Neural-network predictions for known or invented materials.

## amorphous SiO2/HfO2 with an oxide layer of In
ML-r2SCAN results
remark: a learned potential made the glass; this method failed a lab check; the HfO2 is largely crystalline
V_t shift: -0.168 V

## (P,Ti)O_x-inserted amorphous SiO2/HfO2 (inserted cations: 75% P, 25% Ti)
ML-r2SCAN results
remark: a learned potential made the glass; this method failed a lab check; the HfO2 is largely crystalline
V_t shift: -0.424 V

## amorphous SiO2/HfO2 with an oxide layer of Mn, at 10.9×10¹⁴ cations/cm²
ML-r2SCAN results
remark: a learned potential made the glass; this method failed a lab check; the HfO2 is largely crystalline
V_t shift: -0.412 V

## (Ce,La)O_x-inserted amorphous SiO2/HfO2 (inserted cations: 50% Ce, 50% La)
ML-r2SCAN results
remark: a learned potential made the glass; this method failed a lab check; the HfO2 is largely crystalline
V_t shift: -0.541 V

## (La,Pm)O_x-inserted amorphous SiO2/HfO2 (inserted cations: 50% La, 50% Pm)
ML-r2SCAN results
remark: a learned potential made the glass; this method failed a lab check; the HfO2 is largely crystalline
V_t shift: -0.608 V

## (Ti,Ba)O_x-inserted amorphous SiO2/HfO2 (inserted cations: 75% Ti, 25% Ba)
ML-r2SCAN results
remark: a learned potential made the glass; this method failed a lab check; the HfO2 is largely crystalline
V_t shift: -0.495 V

## amorphous SiO2/HfO2 gate stack with 3.6×10¹⁴ cations/cm² in its 50% Na–50% Sc oxide dipole layer
ML-r2SCAN results
remark: a learned potential made the glass; this method failed a lab check; the HfO2 is largely crystalline
V_t shift: -0.969 V

## SiO2/HfO2 (amorphous, dipole layer: Hg oxide, cation dose: 3.6×10¹⁴/cm²)
ML-r2SCAN results
remark: a learned potential made the glass; this method failed a lab check; the HfO2 is largely crystalline
V_t shift: -0.661 V

## amorphous SiO2/HfO2 with an oxide layer of 75% P and 25% Yb
ML-r2SCAN results
remark: a learned potential made the glass; this method failed a lab check; the HfO2 is largely crystalline
V_t shift: -0.346 V

## (Bi,Nb)O_x-inserted amorphous SiO2/HfO2 (inserted cations: 75% Bi, 25% Nb)
ML-r2SCAN results
remark: a learned potential made the glass; this method failed a lab check; the HfO2 is largely crystalline
V_t shift: -0.576 V

## (Ho,Yb)O_x-inserted amorphous SiO2/HfO2 (inserted cations: 75% Ho, 25% Yb)
ML-r2SCAN results
remark: a learned potential made the glass; this method failed a lab check; the HfO2 is largely crystalline
V_t shift: -0.337 V

## (Mo,Gd)O_x-inserted amorphous SiO2/HfO2 (inserted cations: 75% Mo, 25% Gd)
ML-r2SCAN results
remark: a learned potential made the glass; this method failed a lab check; the HfO2 is largely crystalline
V_t shift: -0.271 V